Machine-learning estimates, not calculations

delafossite PtCoO2(0001)/cubic LaRh2(110) stack by ML-predicted r2SCAN+rVV10 -> ideal work of separation 4.84 J/m2
cubic InSb(100)/cubic CaS(100) stack by ML-predicted r2SCAN+rVV10 -> ideal work of separation 0.43 J/m2
P21/c MoO2(100) on Pm-3m HoRh(110) by ML-predicted r2SCAN+rVV10 -> ideal work of separation 2.45 J/m2
Im-3m Fe(111) on P21/m Zn3Mo2O9(001) by ML-predicted r2SCAN+rVV10 (remark: this method failed a lab check: work of separation) -> ideal work of separation 1.89 J/m2
hexagonal WC(10-10)/α-Cr2O3(0001) stack by ML-predicted r2SCAN+rVV10 (remark: this method failed a lab check: work of separation) -> ideal work of separation 1.01 J/m2
post-perovskite CaPtO3(011)/tetragonal KN3(001) stack by ML-predicted r2SCAN+rVV10 -> ideal work of separation 1.09 J/m2
chalcopyrite CuBS2(110)/rock-salt NaH(100) stack by ML-predicted r2SCAN+rVV10 -> ideal work of separation 0.34 J/m2
cubic CoSi2(111)/rhombohedral Ca2Pt3O8(0001) stack by ML-predicted r2SCAN+rVV10 (remark: this method failed a lab check: work of separation) -> ideal work of separation 0.86 J/m2